# Properties predicted by machine learning for real and hypothetical materials (not simulated directly)

* La<sub>3</sub>Sn on a ZrO<sub>2</sub> substrate: ML-r2SCAN (remark: a learned potential made the glass) unrelaxed interfacial separation energy per unit area 3.55 J m-2
* TaLa on a HfSiO<sub>4</sub> substrate: ML-r2SCAN (remark: a learned potential made the glass) unrelaxed interfacial separation energy per unit area 2.25 J m-2
* crystalline Zr3TaN4 on amorphous ZrO2: ML-r2SCAN (remark: a learned potential made the glass) unrelaxed interfacial separation energy per unit area 1.98 J m-2
* crystalline CdSn on a HfO<sub>2</sub> substrate: ML-r2SCAN (remark: a learned potential made the glass) unrelaxed interfacial separation energy per unit area 0.47 J m-2
* GaNi on a HfO<sub>2</sub> substrate: ML-r2SCAN (remark: a learned potential made the glass) unrelaxed interfacial separation energy per unit area 0.96 J m-2
* crystalline IrNb on an Al<sub>2</sub>O<sub>3</sub> substrate, interfacial oxygen 2 nm⁻²: ML-r2SCAN (remark: a learned potential made the glass) unrelaxed interfacial separation energy per unit area 3.20 J m-2
* crystalline Rh<sub>3</sub>Hf on an Al<sub>2</sub>O<sub>3</sub> substrate, interfacial oxygen 4.5 nm⁻²: ML-r2SCAN (remark: a learned potential made the glass) unrelaxed interfacial separation energy per unit area 3.19 J m-2
* crystalline HfAlN<sub>2</sub> on a ZrO<sub>2</sub> substrate: ML-r2SCAN (remark: a learned potential made the glass) unrelaxed interfacial separation energy per unit area 3.55 J m-2